Surrogate-model predictions

P4/nmm TmOI(001) on Fm-3m CaS(100) by surrogate r2SCAN+rVV10 → interface separation energy 0.39 J/m²
Zr₅Te₄(100) on Co₂MnGa(110) by surrogate r2SCAN+rVV10 → interface separation energy 1.72 J/m²